Formula	Symmetry	Case	Functional	Remark	Result
Th2Se5	Pbcn	N on Se's site, in the growth that favours it most	ML-r2SCAN with HSE06 band edges	further charges may be stable	formation energy with Fermi level in mid gap 2.48 eV
Au (111) in contact with LaAlO3 (11−20) (rhombohedral perovskite type)	-	-	ML-r2SCAN+rVV10 with HSE06 band edges	-	electron barrier 2.12 eV
Ti5Ga13 (191)	Cmmm, No. 65	-	ML-RPBE	-	adsorption energy of H by RPBE -0.21 eV
interface between crystalline RhHf and amorphous ZrO2, with 4.5 O/nm² at the interface	-	-	ML-DFT-r2SCAN	a learned potential made the glass; this method failed a lab check	effective work function 3.72 eV
Ba12AlNiNO10	P4/nmm, No. 129	-	ML-DFT-r2SCAN	-	bulk modulus 65 GPa
Co3Sn3Ge3IrTe6	R-3, No. 148	-	ML-DFT-HSE06	-	predicted band gap 1.04 eV
Cs2Cu2HfSe4	I4132, No. 214	-	ML-r2SCAN+rVV10	-	shear modulus 15.3 GPa
Zn contact to H-terminated diamond (111)	-	-	ML-r2SCAN with HSE06 band edges	this method failed a lab check	electron barrier 4.85 eV
BaCu2Se2 (101)	Pnma, No. 62	-	ML-DFT-r2SCAN	-	surface energy 0.52 J/m2
interface between crystalline MoAl and amorphous ZrO2	-	-	ML-DFT-r2SCAN	a learned potential made the glass	unrelaxed work of separation 2.57 J/m²
K2SnNb3O9	Pmm2, No. 25	-	ML-DFT-r2SCAN	-	plasma frequency 3.08 eV
Ti2V2Ir (112)	I4/mmm, No. 139	-	ML-RPBE	-	adsorption energy of O by RPBE -2.69 eV
InSb (110) (F-43m) on an YF3 (101) (Pnma) substrate	-	-	ML-r2SCAN+rVV10	this method failed a lab check	work of separation 0.35 J/m²
GaGe contact to InP (001)	-	-	ML-r2SCAN with HSE06 band edges	this method failed a lab check	electron barrier 0.34 eV
amorphous B80Na20 oxide	-	-	ML-r2SCAN+rVV10	a learned potential made the glass	density 2.11 g/cm³
amorphous Ta65Zr35 oxide	-	-	ML-r2SCAN with HSE06's shift	a learned potential made the glass; this method failed a lab check	predicted Tauc gap 4.74 eV
amorphous Ni67Zr24Hf9	-	-	ML-DFT-r2SCAN	a learned potential made the glass; the modulus is about 15% above a fully relaxed glass's	Young's modulus 108 GPa
Ba5Sb4	Cmce	C on Sb's site	ML-r2SCAN+rVV10 with HSE06 band edges	further charges may be stable	transition level above valence band (0/-1) 0.43 eV
NaGd4H3Cl8	Pm, No. 6	-	ML-DFT-r2SCAN	-	formation energy -2.00 eV/atom
Tl (0001) in contact with V-ended V3Si (001) (A15 type)	-	-	ML-r2SCAN+rVV10	this method failed a lab check	work of separation 1.88 J/m²
NbO (100) (Pm-3m) on an InF3 (01-12) (R-3c) substrate	-	-	ML-r2SCAN+rVV10	this method failed a lab check	work of separation 2.71 J/m²
Ca3Ni12Sn	P4/mmm, No. 123	-	ML-DFT-r2SCAN	-	plasma frequency 2.82 eV
ordered Sr2CaSb1.2As0.8	Pbcn, No. 60	Ca interstitial (Ca(i))	ML-DFT-HSE06	further charges may be stable	transition level above valence band (+1/0) 1.46 eV
MnGe3O8	Cmmm, No. 65	-	ML-DFT-r2SCAN	-	shear modulus 147 GPa